Machine-learning estimates, not calculations

ML-estimated hybrid DFT (HSE06) gives Sn on Si's site next to interstitial Fe in 4H-SiC in P63mc a pairing energy (neutral defects, positive means attraction) of 0.07 eV.
ML-estimated hybrid DFT (HSE06) predicts that a nearest-neighbor Mn(Ge)–Mn(i) pair in germanium-I has a pairing energy (Mn(Ge)^× + Mn(i)^• → (Mn(Ge)-Mn(i))^•, positive means attraction) of 1.24 eV.
ML-predicted hybrid DFT (HSE06) predicts that a nearest-neighbor Br(N)–Sn(Al) pair in wurtzite aluminum nitride in P63mc has a pairing energy (Fermi level at the conduction band minimum, positive means attraction) of 1.11 eV.
surrogate hybrid DFT (HSE06) gives Cd on In's site next to F on P's site in zinc-blende InP in F-43m a pairing energy (Cd(In)′ + F(P)^•• → (Cd(In)-F(P))^•, positive means attraction) of 1.12 eV.
surrogate hybrid DFT (HSE06) predicts that a nearest-neighbor As(O)–Mg(Ti) pair in rutile titanium dioxide in P42/mnm has a pairing energy (neutral defects, positive means attraction) of 3.42 eV.
surrogate hybrid DFT (HSE06) gives interstitial H next to interstitial vanadium (V, which isn't a vacancy) in diamond cubic Si in Fd-3m a pairing energy (Fermi level in the middle of the gap, positive means attraction) of 1.48 eV.
ML-hybrid DFT (HSE06) predicts that a nearest-neighbor B(C)–Lu(C) pair in diamond (carbon) has a pairing energy (B(C)′ + Lu(C)^•• → (B(C)-Lu(C))^•, positive means attraction) of 3.09 eV.
ML-estimated hybrid DFT (HSE06) gives a nearest-neighbor Cl(S)–Ga(Mo) pair in 2H-molybdenum disulfide a pairing energy (Cl(S)^× + Ga(Mo)′′ → (Cl(S)-Ga(Mo))′′, positive means attraction) of 1.55 eV.
surrogate hybrid DFT (HSE06) predicts that Se on P's site next to Si on Ga's site in zinc-blende GaP in F-43m has a pairing energy (Se(P)^• + Si(Ga)^• → (Se(P)-Si(Ga))^••, positive means attraction) of -0.62 eV.
estimated hybrid DFT (HSE06) predicts that a nearest-neighbor Ca(Ga)–V(Ga) pair in beta-gallium oxide in C2/m has a pairing energy (Ca(Ga)′ + V(Ga)′′ → (Ca(Ga)-V(Ga))′′′, positive means attraction) of -0.2 eV.
ML-hybrid DFT (HSE06) gives a nearest-neighbor Mg(Zn)–Mg(Zn) pair in wurtzite zinc oxide a pairing energy (Mg(Zn)^× + Mg(Zn)^× → (Mg(Zn)-Mg(Zn))^×, positive means attraction) of -0.01 eV.
ML-estimated hybrid DFT (HSE06) gives a nearest-neighbor Zr(B)–V(B) pair in h-boron nitride a pairing energy (Zr(B)^• + V(B)^× → (Zr(B)-V(B))^•, positive means attraction) of 3.26 eV.
estimated hybrid DFT (HSE06) predicts that a nearest-neighbor Sb(B)–Na(i) pair in cubic boron arsenide has a pairing energy (Sb(B)^• + Na(i)^• → (Sb(B)-Na(i))^••, positive means attraction) of -0.25 eV.
ML-estimated hybrid DFT (HSE06) gives a nearest-neighbor As(O)–Fe(Al) pair in α-alumina a pairing energy (As(O)^•••• + Fe(Al)^• → (As(O)-Fe(Al))^•••••, positive means attraction) of 0.48 eV.
ML-hybrid DFT (HSE06) gives a nearest-neighbor Nb(Zr)–Cu(i) pair in monoclinic zirconia a pairing energy (neutral defects, positive means attraction) of 0.94 eV.
ML-predicted hybrid DFT (HSE06) predicts that a nearest-neighbor Sc(Ga)–N(i) pair in wurtzite gallium nitride in P63mc has a pairing energy (Fermi level in the middle of the gap, positive means attraction) of 0.21 eV.
ML-predicted hybrid DFT (HSE06) predicts that a nearest-neighbor Mg(Ti)–Y(Sr) pair in tetragonal strontium titanate has a pairing energy (Mg(Ti)′′ + Y(Sr)^• → (Mg(Ti)-Y(Sr))′, positive means attraction) of -0.01 eV.
ML-hybrid DFT (HSE06) predicts that Fe on Y's site next to Ge on Y's site in cubic Y2O3 in Ia-3 has a pairing energy (Fe(Y)^× + Ge(Y)^• → (Fe(Y)-Ge(Y))^•, positive means attraction) of 0.33 eV.
surrogate hybrid DFT (HSE06) predicts that a nearest-neighbor Mn(Hf)–S(O) pair in m-hafnium oxide has a pairing energy (Fermi level in the middle of the gap, positive means attraction) of 1.23 eV.
ML-hybrid DFT (HSE06) predicts that As on Ge's site next to C on O's site in rutile GeO2 in P42/mnm has a pairing energy (As(Ge)^• + C(O)^•••• → (As(Ge)-C(O))^•••••, positive means attraction) of -0.56 eV.
ML-predicted hybrid DFT (HSE06) predicts that a nearest-neighbor S(Te)–Zr(Zn) pair in sphalerite zinc telluride has a pairing energy (S(Te)^× + Zr(Zn)^× → (S(Te)-Zr(Zn))^×, positive means attraction) of 0.39 eV.
ML-predicted hybrid DFT (HSE06) gives a nearest-neighbor Nb(Ga)–Zr(Zn) pair in IGZO in P2/m (compositionally ordered alloy) a pairing energy (Nb(Ga)^•• + Zr(Zn)^•• + 2 e⁻ → (Nb(Ga)-Zr(Zn))^••, positive means attraction) of -0.66 eV.
estimated hybrid DFT (HSE06) gives a nearest-neighbor Sn(Ce)–Be(i) pair in ceria (CeO2) in Fm-3m a pairing energy (Fermi level in the middle of the gap, positive means attraction) of 0.61 eV.
ML-estimated hybrid DFT (HSE06) gives a nearest-neighbor Mn(Si)–O(N) pair in beta-silicon nitride in P63/m a pairing energy (Mn(Si)′′ + O(N)′ → (Mn(Si)-O(N))′′′, positive means attraction) of -0.07 eV.